Surrogate-model predictions

| Formula | Symmetry | System | Functional | Remark | Result |
|---|---|---|---|---|---|
| monoclinic HfO2 | P21/c | complex of Cu at a Hf site and substitutional La on the Hf sublattice | estimated HSE06 | - | energy released by the reaction Cu_Hf(-3) + La_Hf(-1) → Cu_Hf–La_Hf(-4) -0.13 eV |
| 4H-SiC | - | nearest-neighbor pair of Sc substituting for Si and substitutional Cu on the Si sublattice | ML-predicted HSE06 | - | charge-conserving binding energy for Cu_Si(0) + Sc_Si(0) → Cu_Si–Sc_Si(0) 0.39 eV |
| alpha-Al2O3 | - | interstitial Cu with a single Ta atom replacing Al as its nearest neighbour | surrogate HSE06 | shallow levels aren't counted | (+2/+1) level measured from the valence band maximum 5.09 eV |
| c-Si | - | one Cl atom in an interstitial position in the first coordination shell of an extra H atom between lattice sites | ML-predicted HSE06 | - | complex binding energy for total charge 0 1.72 eV |